{"formula": "Lu2MgIrO6", "sg": "P21/c, monoclinic", "xc": "ML-DFT (r2SCAN)", "average electron effective mass [m₀]": 10}
{"formula": "CaSiO3", "sg": "R-3c, rhombohedral", "xc": "ML-DFT (r2SCAN)", "r2SCAN electronic dielectric constant": 3.5}
{"formula": "Fe2RhBO6", "sg": "Pna21, orthorhombic", "xc": "ML-r2SCAN+U+rVV10", "average electron effective mass [m₀]": 13}
{"formula": "Au2Pb on 6H-SiC(000-1)", "xc": "ML-r2SCAN with HSE06 band edges", "remark": "this method failed a lab check", "Schottky barrier to the conduction band [eV]": 1.2}